Machine-learning estimates, not calculations

## zinc-blende SiGe, interstitial Mn as a nearest neighbour of a single Ag atom replacing Si, an ordered alloy
ML-HSE06 results
remark: shallow levels aren't counted
transition level below conduction band (+1/0): 0.93 eV

## hafnon (HfSiO4), W_Si-F_i complex
estimated HSE06 results
remark: shallow levels aren't counted
depth of the -1/-2 level below the CBM: 0.76 eV

## 4H-SiC in P63mc, Pd on Si's site next to Sn on C's site
surrogate HSE06 results
remark: shallow levels aren't counted
charge transition level (-1/-2) below the conduction band minimum: 0.61 eV

## antiferrodistortive SrTiO3, single Cd atom replacing Sr as a nearest neighbour of a single C atom replacing Sr
surrogate HSE06 results
remark: shallow levels aren't counted
+2/0 level below the conduction band minimum: 1.06 eV

## β-Ga2O3, Li_Ga-W_Ga pair
surrogate HSE06 results
remark: shallow levels aren't counted
transition level below conduction band (+1/0): 1.51 eV

## silicon, Te on Si's site next to interstitial Na
ML-estimated HSE06 results
remark: shallow levels aren't counted
depth of the +2/+1 level below the CBM: 0.78 eV

## polar orthorhombic HfO2, Sc on Hf's site next to Ta on Hf's site
ML-HSE06 results
remark: shallow levels aren't counted
ε(-2/-4) measured down from the conduction band edge: 0.67 eV

## InGaZnO4 in P2/m, Ga on Zn's site next to W on Ga's site, an ordered alloy
surrogate HSE06 results
remark: shallow levels aren't counted
ε(+3/+2) measured down from the conduction band edge: 0.75 eV

## bixbyite Y2O3, complex of the La_Y substitutional defect and substitutional Al on the Y site at nearest-neighbour separation
surrogate HSE06 results
remark: shallow levels aren't counted
distance of the 0/-1 level below the conduction band: 0.32 eV

## monoclinic ZrO2, Ca on Zr's site next to interstitial O
ML-estimated HSE06 results
remark: shallow levels aren't counted
+1/0 level below the conduction band minimum: 4.37 eV

## anatase TiO2, In on Ti's site next to interstitial N
ML-estimated HSE06 results
remark: shallow levels aren't counted
transition level below conduction band (-1/-2): 0.97 eV

## diamond-cubic Ge in Fd-3m, complex of the Au_Ge substitutional defect and Sb at a site normally held by Ge at nearest-neighbour separation
ML-predicted HSE06 results
remark: shallow levels aren't counted
E_C − ε(0/-1): 0.35 eV

## sinoite (Si2N2O), Ge atom occupying a Si site next to substitutional N on the O sublattice
ML-HSE06 results
remark: shallow levels aren't counted
distance of the +2/+1 level below the conduction band: 6.57 eV

## HfZrO4 in Pc, Ge at a site normally held by Hf next to C at a site normally held by O, an ordered alloy
ML-HSE06 results
remark: shallow levels aren't counted
depth of the +2/-2 level below the CBM: 2.27 eV

## cubic BN, substitutional O on the N site adjacent to one Ga atom in place of a host N atom
estimated HSE06 results
remark: shallow levels aren't counted
CBM-referenced depth of ε(0/-1): 2.23 eV

## α-Al2O3 in R-3c, Y at a site normally held by Al and substitutional Li on the Al site side by side
ML-HSE06 results
remark: shallow levels aren't counted
transition level below conduction band (0/-1): 6.71 eV

## wurtzite AlN, Mg on Al's site next to interstitial N
ML-HSE06 results
remark: shallow levels aren't counted
-1/-2 level below the conduction band minimum: 2.14 eV

## 2H-WS2, complex of Br on the S site and interstitial Cl
surrogate HSE06 results
remark: shallow levels aren't counted
CBM-referenced depth of ε(+2/+1): 1.14 eV

## bixbyite In2O3, S on the O site paired with a missing O atom
estimated HSE06 results
remark: shallow levels aren't counted
transition level below conduction band (+4/+2): 1.65 eV

## α-GaN, Ca_Ga-Na_i pair
surrogate HSE06 results
remark: shallow levels aren't counted
depth of the +1/0 level below the CBM: 3.01 eV

## rhombohedral LaAlO3, single Be atom replacing Al and interstitial N on neighbouring sites
ML-HSE06 results
remark: shallow levels aren't counted
distance of the +2/+1 level below the conduction band: 4.2 eV

## cubic CaF2, interstitial chromium beside boron substituting for calcium
ML-estimated HSE06 results
remark: shallow levels aren't counted
ε(+4/+3) measured down from the conduction band edge: 7.69 eV

## cubic diamond (C), Al_C-Co_i complex
estimated HSE06 results
remark: shallow levels aren't counted
0/-1 transition level relative to the CBM (downward): 0.26 eV

## zinc-blende InP, nearest-neighbor pair of a Ga_P substitution and substitutional Ga on the In sublattice
ML-HSE06 results
remark: shallow levels aren't counted
E_C − ε(+2/+1): 1.22 eV

## α-quartz SiO2, Y_Si-K_i complex
ML-HSE06 results
remark: shallow levels aren't counted
energy of the 0/-2 transition below the conduction band bottom: 0.47 eV

## zinc-blende GaSb, Ba on Ga's site next to interstitial Mn
ML-estimated HSE06 results
remark: shallow levels aren't counted
+1/0 thermodynamic level below the CBM: 0.46 eV

## rutile GeO2, Nb atom occupying a Ge site paired with a Ge vacancy
ML-predicted HSE06 results
remark: shallow levels aren't counted
transition level below conduction band (-2/-3): 1.99 eV

## rock-salt MgO, 1NN complex of N at an interstitial site with one C atom in an interstitial position
surrogate HSE06 results
remark: shallow levels aren't counted
-1/-3 level below the conduction band minimum: 0.71 eV

## cassiterite (SnO2), La on Sn's site next to Sr on Sn's site
surrogate HSE06 results
remark: shallow levels aren't counted
charge transition level (-2/-3) below the conduction band minimum: 0.86 eV

## hexagonal La2O3, beryllium substituting for lanthanum paired with a Ta_La substitution
ML-estimated HSE06 results
remark: shallow levels aren't counted
-1/-2 level below the conduction band minimum: 0.35 eV

## wurtzite ZnO in P63mc, As_Zn substitutional defect paired with an extra Zn atom between lattice sites at nearest-neighbour distance
ML-estimated HSE06 results
remark: shallow levels aren't counted
charge transition level (+5/+3) below the conduction band minimum: 2.1 eV

## bixbyite Sc2O3, Be substituting for Sc next to interstitial Mn
ML-predicted HSE06 results
remark: shallow levels aren't counted
energy of the +3/+2 transition below the conduction band bottom: 4.59 eV